Crystal & Theory & Mass density [g/cm^3] \\
\hline
amorphous As31Mg28Al28Sr13 oxide & an ML model of a learned potential & 3.5 \\
amorphous Al₂₀.₉Si₁₉.₂O₄₀.₁N₁₉.₈ & an ML model of a learned potential & 2.8 \\
amorphous Ta₁₅.₄Si₈.₇La₈O₆₇.₉ & an ML model of a learned potential & 5.9 \\
amorphous S56Sr44 oxynitride with 38% N & an ML model of a learned potential & 3.9 \\
amorphous silicon-arsenic-selenium (7 at.% Si, 47 at.% As and 46 at.% Se) & an ML model of a learned potential & 4.0 \\
amorphous Mg₂₂.₆Y₁₀Si₉.₁Al₁.₇O₅₃.₂N₃.₄ & an ML model of a learned potential & 3.5 \\
amorphous Ge₃₁.₈Y₅.₂O₄₆N₁₇ & an ML model of a learned potential & 4.1 \\
amorphous La50Al39Sb11 oxide & an ML model of a learned potential & 5.0 \\
amorphous Si₂₄.₁Mg₁₁.₈Ti₄.₉O₃₇.₉N₂₁.₃ & an ML model of a learned potential & 2.8 \\
amorphous silicon-arsenic-antimony-tellurium-selenium (30 at.% Si, 24 at.% As, 10 at.% Sb, 31 at.% Te and 5 at.% Se) & an ML model of a learned potential & 4.5 \\
amorphous silicon-tellurium-sulfur (15 at.% Si, 21 at.% Te and 64 at.% S) & an ML model of a learned potential & 2.8 \\
amorphous Ti53Ge47 oxynitride with 21% N & an ML model of a learned potential & 4.1 \\
amorphous Ta38Si31Al31 oxide & an ML model of a learned potential & 4.3 \\
amorphous As71Mg20Sr9 oxynitride with 38% N & an ML model of a learned potential & 4.0 \\
amorphous gallium-germanium-silicon-selenium (15 at.% Ga, 37 at.% Ge, 16 at.% Si and 32 at.% Se) & an ML model of a learned potential & 4.5 \\
amorphous As22Cr7Ga6Se39Te26 & an ML model of a learned potential & 4.8 \\
amorphous Ti₁₂.₁Si₁₀.₅Ta₉.₂O₆₈.₂ & an ML model of a learned potential & 4.3 \\
amorphous Si₂₆.₆Mg₁₁.₉O₅₄.₁N₇.₄ & an ML model of a learned potential & 2.5 \\
amorphous gallium-antimony-tellurium-sulfur (8 at.% Ga, 23 at.% Sb, 18 at.% Te and 51 at.% S) & an ML model of a learned potential & 4.4 \\
amorphous arsenic-selenium (22 at.% As and 78 at.% Se) & an ML model of a learned potential & 4.2 \\
amorphous Si73Mg27 oxide & an ML model of a learned potential & 2.4 \\
amorphous Si₂₂.₈Sr₁₅.₈O₆₁.₄ & an ML model of a learned potential & 3.3 \\
amorphous Ge₁₉.₆Sc₁₃Ta₂.₅O₆₄.₉ & an ML model of a learned potential & 4.0 \\
amorphous Sb57Se43 & an ML model of a learned potential & 5.6 \\
amorphous Ga10Ge17Sb7Se66 & an ML model of a learned potential & 4.4 \\
amorphous Se77La23 oxynitride with 40% N & an ML model of a learned potential & 4.4 \\
amorphous Sb92Sc8 oxide & an ML model of a learned potential & 4.3 \\
amorphous germanium-silicon-arsenic-selenium (49 at.% Ge, 11 at.% Si, 8 at.% As and 32 at.% Se) & an ML model of a learned potential & 4.5 \\
amorphous As6Si10Ge3Se81 & an ML model of a learned potential & 3.8 \\
amorphous Si₁₇.₉Al₁₅.₃Sc₃.₃O₆₃.₆ & an ML model of a learned potential & 2.5 \\
amorphous gallium-germanium-arsenic-selenium (14 at.% Ga, 27 at.% Ge, 8 at.% As and 51 at.% Se) & an ML model of a learned potential & 4.6 \\
amorphous silicon-arsenic-selenium-sulfur (13 at.% Si, 43 at.% As, 19 at.% Se and 25 at.% S) & an ML model of a learned potential & 3.3 \\